Surrogate-model predictions

Fm-3m ScAs(100) on Pm-3n Mo3Si(100) was studied in ML-predicted r2SCAN+rVV10, where its work of separation equals 2.08 J/m². a Ta$_{2}$N(0001) (P$\bar{3}$1m)/SrPd$_{5}$(10$\bar{1}$0) (P6/mmm) stack was studied in ML-predicted r2SCAN+rVV10, where its work of separation equals 5.08 J/m². a LaRhO$_{3}$(001) (Pnma)/CdTe(110) (F$\bar{4}$3m) stack was studied in ML-predicted r2SCAN+rVV10, where its work of separation equals 0.74 J/m². an Al(110) (Fm$\bar{3}$m)/YVO$_{4}$(100) (I4$_{1}$/amd) stack was studied in ML-predicted r2SCAN+rVV10 (remark: this method failed a lab check: work of separation), where its work of separation equals 0.87 J/m².